Values estimated by a neural network for real and hypothetical materials (not first-principles results)

ML-r2SCAN+rVV10 with HSE06 band edges gives Ni(111) on top of CaGeN2(101) (remark: this method failed a lab check) a ΦBn of 2.3 eV.
ML-r2SCAN+rVV10 with HSE06 band edges gives NbGe2(10-10) on top of B(11-20) (remark: this method failed a lab check) a ΦBn of 1.9 eV.
ML-r2SCAN+rVV10 with HSE06 band edges gives Pm-3n Mo3Si(100) on I41/amd ZrSiO4(100) (remark: this method failed a lab check) a ΦBn of 1.7 eV.
ML-r2SCAN+rVV10 with HSE06 band edges gives HfN(100) on top of cubic CdSe(100) (remark: this method failed a lab check) a ΦBn of -0.3 eV.
ML-r2SCAN+rVV10 with HSE06 band edges gives Sb2Te(0001) on top of BaF2(110) (remark: this method failed a lab check) a ΦBn of 4.7 eV.
ML-r2SCAN+rVV10 with HSE06 band edges gives NiSi(001) on top of RhF3(01-12) (remark: this method failed a lab check) a ΦBn of 1.5 eV.
ML-r2SCAN+rVV10 with HSE06 band edges gives TiRe(110) on top of Ca2GeO4(101) (remark: this method failed a lab check) a ΦBn of 0.8 eV.
ML-r2SCAN+rVV10 with HSE06 band edges gives V(100) on top of InGaSb2(100) [zincblende (110)] (remark: this method failed a lab check) a ΦBn of 0.0 eV.
ML-r2SCAN+rVV10 with HSE06 band edges predicts that Ti2C(111) on top of InGaP2(100) [zincblende (110)] (remark: this method failed a lab check) has a ΦBn of 0.7 eV.
ML-r2SCAN+rVV10 with HSE06 band edges predicts that Sr3SnO(111) on top of CaO(100) (remark: this method failed a lab check) has a ΦBn of 1.8 eV.
ML-r2SCAN+rVV10 with HSE06 band edges gives Co2FeAl(110) on top of rhombohedral Al2O3(01-12) (remark: this method failed a lab check) a ΦBn of 3.9 eV.
ML-r2SCAN+rVV10 with HSE06 band edges gives NbP(001) on top of triclinic HfZrO4(001) [baddeleyite (001)], fit 2 (remark: this method failed a lab check) a ΦBn of 1.2 eV.